Machine-learning estimates, not calculations

Within ML-r2SCAN+rVV10, Rh(001) on top of Mg-terminated MgB₂(0001) (remark: this method has passed no lab check, and failed one on pairs that react) is found to have a work of separation of 4.33 J/m².
the Mo₃Ga(111)/ZrSiSe(001) interface was studied in ML-r2SCAN+rVV10, where its work of separation equals 1.75 J/m².